Estimates from a network trained on simulations (not calculations).

We ran ML-HSE06+SOC on In0.1875Al0.0625Ga0.75Sb/Al0.4375Ga0.5625Sb on GaAs0.125Sb0.875(001) (remark: this method failed a lab check) and found that its hole barrier from the first layer into the second is 0.23 eV.
We ran ML-HSE06+SOC on the In0.1875Al0.8125As0.6875Sb0.3125/In0.5625Al0.125Ga0.3125As heterojunction, (001) orientation, at the in-plane lattice constant of InP (remark: this method failed a lab check) and found that its hole barrier from the first layer into the second is 0.02 eV.
When Zn0.5Cd0.5Se/In0.0625Ga0.9375As0.9375P0.0625 on AlSb(001) is calculated with ML-HSE06+SOC (remark: this method failed a lab check), the hole barrier from the first layer into the second is -0.94 eV.
When Zn0.3125Mg0.6875Se/Al0.6875Ga0.3125As on ZnTe(001) is calculated with ML-HSE06+SOC (remark: this method failed a lab check), the hole barrier from the first layer into the second is -1.31 eV.
When Al0.9375Ga0.0625As0.0625Sb0.9375/AlP0.3125Sb0.6875 on InP(110) is calculated with ML-HSE06+SOC (remark: this method failed a lab check), the hole barrier from the first layer into the second is 0.37 eV.
We ran ML-HSE06+SOC on the In0.375Ga0.625As/Al0.875Ga0.125As heterojunction, (001) orientation, at the in-plane lattice constant of In0.5625Ga0.4375As0.8125Sb0.1875 (remark: this method failed a lab check) and found that its hole barrier from the first layer into the second is 0.35 eV.
We ran ML-HSE06+SOC on GaAs0.9375Sb0.0625/In0.4375Al0.5Ga0.0625As on MgSe(110) (remark: this method failed a lab check) and found that its hole barrier from the first layer into the second is 0.44 eV.
When Zn0.9375Cd0.0625S0.6875Te0.3125/In0.1875Al0.25Ga0.5625As0.9375Sb0.0625 on GaAs(001) is calculated with ML-HSE06+SOC (remark: this method failed a lab check), the hole barrier from the first layer into the second is -0.63 eV.
When In0.3125Ga0.6875As0.8125Sb0.1875/In0.75Al0.25As on InP(001) is calculated with ML-HSE06+SOC (remark: this method failed a lab check), the hole barrier from the first layer into the second is 0.28 eV.
We ran ML-HSE06+SOC on the CdSe/Hg0.4375Cd0.5625Se heterojunction, (001) orientation, at the in-plane lattice constant of InP (remark: this method failed a lab check) and found that its hole barrier from the first layer into the second is -0.26 eV.
We ran ML-HSE06+SOC on In0.0625Al0.9375P/Hg0.3125Cd0.6875Se on Al0.0625Ga0.9375Sb(001) (remark: this method failed a lab check) and found that its hole barrier from the first layer into the second is 0.24 eV.
We ran ML-HSE06+SOC on AlAs0.6875P0.3125/In0.0625Al0.9375As on GaAs(001) (remark: this method failed a lab check) and found that its hole barrier from the first layer into the second is -0.18 eV.
When the Al0.3125Ga0.6875Sb/In0.25Ga0.75As0.5Sb0.5 heterojunction, (110) orientation, at the in-plane lattice constant of GaSb is calculated with ML-HSE06+SOC (remark: this method failed a lab check), the hole barrier from the first layer into the second is 0.07 eV.
When the Si0.0625Ge0.9375/Si0.9375Ge0.0625 heterojunction, (001) orientation, at the in-plane lattice constant of Ge is calculated with ML-HSE06+SOC (remark: this method failed a lab check), the hole barrier from the first layer into the second is 0.44 eV.
When the In0.125Ga0.875As/In0.625Ga0.375As0.5P0.5 heterojunction, (001) orientation, at the in-plane lattice constant of InP is calculated with ML-HSE06+SOC (remark: this method failed a lab check), the hole barrier from the first layer into the second is 0.29 eV.
We ran ML-HSE06+SOC on the In0.375Ga0.625As0.1875P0.8125/In0.4375Ga0.5625P heterojunction, (001) orientation, at the in-plane lattice constant of AlAs (remark: this method failed a lab check) and found that its hole barrier from the first layer into the second is 0.12 eV.
We ran ML-HSE06+SOC on the In0.125Ga0.875As0.1875Sb0.8125/In0.25Al0.75As heterojunction, (001) orientation, at the in-plane lattice constant of InAs0.5625Sb0.4375 (remark: this method failed a lab check) and found that its hole barrier from the first layer into the second is 0.59 eV.
We ran ML-HSE06+SOC on InAs/In0.875Al0.125P on InP(001) (remark: this method failed a lab check) and found that its hole barrier from the first layer into the second is 0.62 eV.
When the GaP/Al0.25Ga0.75P heterojunction, (001) orientation, at the in-plane lattice constant of Ge is calculated with ML-HSE06+SOC (remark: this method failed a lab check), the hole barrier from the first layer into the second is 0.14 eV.
We ran ML-HSE06+SOC on In0.4375Ga0.5625As/Ge on In0.5Ga0.5P(001) (remark: this method failed a lab check) and found that its hole barrier from the first layer into the second is -0.39 eV.
We ran ML-HSE06+SOC on In0.375Ga0.625As/AlAs on AlP(001) (remark: this method failed a lab check) and found that its hole barrier from the first layer into the second is 0.77 eV.
We ran ML-HSE06+SOC on the Si0.84375Ge0.15625/InP heterojunction, (110) orientation, at the in-plane lattice constant of Si0.625Ge0.375 (remark: this method failed a lab check) and found that its hole barrier from the first layer into the second is -0.06 eV.
We ran ML-HSE06+SOC on InAs0.625P0.375/In0.625Ga0.375As on AlAs0.75Sb0.25(001) (remark: this method failed a lab check) and found that its hole barrier from the first layer into the second is -0.08 eV.
When the In0.4375Ga0.5625As0.1875P0.8125/Al0.1875Ga0.8125As heterojunction, (001) orientation, at the in-plane lattice constant of Al0.1875Ga0.8125P is calculated with ML-HSE06+SOC (remark: this method failed a lab check), the hole barrier from the first layer into the second is -0.25 eV.